Surrogate-model predictions

At the ML-HSE06 level, the 1NN complex of substitutional Ca on the Ga site with Mn on the Ga sublattice in β-Ga2O3 (remark: shallow levels aren't counted) shows a 0/-1 level, VBM-referenced of 2.14 eV.
At the estimated HSE06 level, the Ga_i defect next to a single Sb atom replacing Ga in wurtzite GaN shows a binding energy (positive if they attract) (Sb_Ga(+2) + Ga_i(+1) + e⁻ → Sb_Ga–Ga_i(+2)) of -0.22 eV.
At the ML-predicted HSE06 level, F on the O sublattice and a single Cr interstitial side by side in monoclinic HfO2 [P21/c] (remark: shallow levels aren't counted) shows a location of ε(+3/+2) above the valence band edge of 2.54 eV.
At the ML-HSE06 level, a nearest-neighbor pair of Li substituting for Al and Cl at an O site in α-Al2O3 [R-3c] shows a complex binding energy, Cl_O(+1) + Li_Al(+1) → Cl_O–Li_Al(+2) of 1.43 eV.
According to ML-estimated HSE06, a complex of the Re_Mo substitutional defect and the Ti_Mo substitutional defect at nearest-neighbour separation in bulk 2H-MoS2 (remark: shallow levels aren't counted) has a location of ε(0/-1) above the valence band edge of 0.21 eV.
According to ML-HSE06, W at an Al site beside substitutional Mg on the Al sublattice in wurtzite AlN [P63mc] has an energy gain upon Mg_Al(-1) + W_Al(+2) → Mg_Al–W_Al(+1) of 1.05 eV.
According to ML-predicted HSE06, one Li atom in place of a host Zn atom and Ge substituting for Zn side by side in crystalline InGaZnO4, with Ga and Zn ordered in rows has a pair binding energy for a Fermi level at the conduction band's bottom of 0.83 eV.
At the ML-predicted HSE06 level, the V_Si-N_i complex in silicon (remark: shallow levels aren't counted) shows a thermodynamic 0/-1 level above the valence band of 0.78 eV.
At the ML-estimated HSE06 level, the Y interstitial, q = +3 in 4H-SiC shows a kinetic barrier to long-range diffusion of 2.2 eV.
According to ML-HSE06, substitutional Nb on the In site and the Si_In substitutional defect side by side in zinc-blende InP [F-43m] has a charge-neutral pair binding energy of 0.06 eV.
At the ML-predicted HSE06 level, a Ni atom at an interstitial site next to a Zn atom at an interstitial site in wurtzite ZnO shows a binding energy (positive if they attract) (between neutral defects) of 0.47 eV.
At the ML-predicted HSE06 level, the first-neighbour pair formed by F on the O sublattice and Te on the O sublattice in Si2N2O [Cmc21] shows a binding energy associated with F_O(-1) + Te_O(-2) → F_O–Te_O(-3) of -0.11 eV.
According to ML-HSE06, the Fe_Ti substitutional defect and the Zn-on-Ti substitution on neighbouring sites in tetragonal SrTiO3 [I4/mcm] (remark: shallow levels aren't counted) has a transition level below conduction band (-2/-3) of 2.37 eV.
At the ML-predicted r2SCAN level, Pt_Ti bound to a nearest-neighbour Ti vacancy in TiC (rock-salt) shows a long-range migration barrier of 5.09 eV.
At the estimated HSE06 level, the first-neighbour pair formed by the Li_i defect and the Mg-on-Hf substitution in Hf0.5Zr0.5O2 in hafnia's polar orthorhombic form, with Hf and Zr in alternate (001) planes shows a binding energy (positive if they attract) (Mg_Hf(-2) + Li_i(+1) → Mg_Hf–Li_i(-1)) of 0.97 eV.
At the surrogate HSE06 level, a nearest-neighbor pair of In on the Zr site and Ge at a Zr site in monoclinic ZrO2 shows an energy gain upon Ge_Zr(+1) + In_Zr(+1) → Ge_Zr–In_Zr(+2) of 0.27 eV.
According to estimated r2SCAN, Be on interstitial sites in the +2 charge state in zircon, ZrSiO4 has a kinetic barrier to long-range diffusion of 0.37 eV.
According to surrogate HSE06, Y on Si's site next to interstitial Na in alpha-quartz SiO2 (remark: shallow levels aren't counted) has a transition level below conduction band (0/-2) of 0.4 eV.
According to surrogate HSE06, Sr on Ga's site next to interstitial Ni in zinc-blende GaAs [F-43m] has a pair binding energy (Sr_Ga(-1) + Ni_i(+1) → Sr_Ga–Ni_i(0)) of 0.56 eV.
At the ML-HSE06 level, a tungsten atom occupying a calcium site beside chlorine substituting for fluorine in fluorite CaF2 shows a binding energy (attraction positive) for Cl_F(0) + W_Ca(-1) → Cl_F–W_Ca(-1) of 0.99 eV.
According to surrogate HSE06, Be on Si's site next to Mg on Si's site in hafnon, HfSiO4 (remark: shallow levels aren't counted) has a location of ε(0/-1) above the valence band edge of 1.73 eV.
According to estimated HSE06, a missing sulfur atom beside chlorine on the sulfur site in 2H-WS2 [P63/mmc] (remark: shallow levels aren't counted) has a ε(0/-1) above the valence band maximum of 1.28 eV.
At the ML-estimated HSE06 level, Cl on C's site next to a vacancy of C in diamond shows a binding energy (attraction positive) for Cl_C(-1) + v_C(-1) → Cl_C–v_C(-2) of 8.16 eV.
According to ML-HSE06, an extra F atom between lattice sites next to a single Ca atom replacing Al in rhombohedral LaAlO3 [R-3c] has a stabilization energy of the pair in Ca_Al(0) + F_i(0) → Ca_Al–F_i(0) of 1.37 eV.